Estimated by a model fitted to DFT

* GeO2 [P42/mnm], B migration by the interstitial mechanism, rutile, charge -1: surrogate r2SCAN migration barrier 1.67 eV
* GaP [F-43m], Ba migration by the interstitial mechanism, zinc-blende, charge +2: surrogate HSE06 hopping barrier for long-range diffusion 1.27 eV
* zinc-blende CdTe, C_Te with a neighbouring V_Te with charge 0: ML-r2SCAN activation energy for migration 1.75 eV
* MoS2 [P63/mmc], Be migration by the interstitial mechanism, bulk 2H, charge 0: ML-r2SCAN diffusion barrier 0.96 eV
* MgO, C_O-V_O pair carrying total charge +2, rock-salt: ML-r2SCAN rate-limiting migration barrier 2.77 eV
* wurtzite AlN, +5 state of diffusing Ta interstitials: estimated r2SCAN migration barrier 2.18 eV
* CaF2 [Fm-3m], Re interstitial in charge state +2, fluorite-type: surrogate HSE06 migration energy 2.4 eV
* CoSi2, vacancy-mediated O_Co (V_Co partner), fluorite-type: surrogate r2SCAN activation energy for migration 3.69 eV
* rutile TiO2, Be on Ti moving with a neighbouring V_Ti [-6]: surrogate r2SCAN energy barrier for diffusion (excluding formation) 1.48 eV
* ZnTe, interstitial As [+2], zinc-blende: surrogate r2SCAN migration barrier 0.63 eV
* rhombohedral LaAlO3, +2 state of the Pt interstitial: estimated r2SCAN migration barrier 2.38 eV
* SiC [F-43m], +2 state of diffusing Co interstitials, 3C: ML-estimated r2SCAN migration barrier 2.42 eV